amorphous Si44La34Ta22 oxynitride with 39% N
functional: an ML model of a learned potential
volumetric mass density: 5.54 g/cc

SrC₂SnP (space group No. 156)
functional: ML-DFT-r2SCAN
incompressibility: 64 GPa

Ba₆SrZr(BO₃)₆ (space group No. 148), Ru atom occupying a Zr lattice site
functional: ML-DFT-HSE06
remark: further charges may be stable
acceptor level (0/-) above E_v: 1.90 eV

amorphous In6Se53Zr41
functional: ML-r²SCAN+rVV10
remark: a learned potential made the glass
volumetric mass density: 5.74 g/cc

β-Al₀.₅Ga₁.₅O₃–β-Al₀.₅In₀.₅GaO₃ heterointerface on a (001) β-Al₀.₇₅Ga₁.₂₅O₃ substrate
functional: an ML model of a dielectric-dependent hybrid + spin-orbit coupling
remark: this method failed a lab check
ΔE_v (β-Al₀.₅Ga₁.₅O₃ relative to β-Al₀.₅In₀.₅GaO₃): -0.30 eV

Ga(010) on Ti-terminated 211 MAX-structured Ti₂GaC(0001)
functional: ML-r²SCAN+rVV10
remark: this method failed a lab check
work of interfacial separation per unit area: 3.73 J m⁻²

Pb(001) on rock salt-structured NaF(001)
functional: ML-r²SCAN+rVV10 with HSE06 band edges
n-type Schottky barrier height: 4.11 eV

LaPu2O6 (space group P-3m1), (0001) surface
functional: ML-DFT-r2SCAN
electron work function: 4.56 eV

CoW/a-HfO₂ interface, interfacial oxygen 7 nm⁻²
functional: ML-DFT-r2SCAN
remark: a learned potential made the glass
unrelaxed work of separation: 2.54 J m⁻²

crystalline CdW/a-Al₂O₃ interface
functional: ML-DFT-r2SCAN
remark: a learned potential made the glass
unrelaxed work of separation: 1.59 J m⁻²

Ra₂SnO₄ (space group No. 139), neutral missing O atom, O-rich
functional: ML-DFT-r2SCAN
formation enthalpy: 4.57 eV

GaN covered by a-Zr₀.₈Sc₀.₂O₁.₉
functional: ML-r²SCAN with hybrid band edges
remark: a learned potential made the glass; this method failed a lab check
conduction band offset (barrier for electrons): 1.39 eV